trigonal Ag2RuCrO4 in P-3m1, No. 164; ML-HSE06 hybrid DFT; refractive index (RI) 2.72